Pb2CuBS4 in I-4, zinc-on-copper substitution
functional: ML-r2SCAN with HSE06 band edges
remark: further charges may be stable
(0/+1) CTL above the VBM: 1.8 eV

NdHS in P-6m2
functional: ML-HSE
remark: 4f levels left out
predicted E_g: 2.4 eV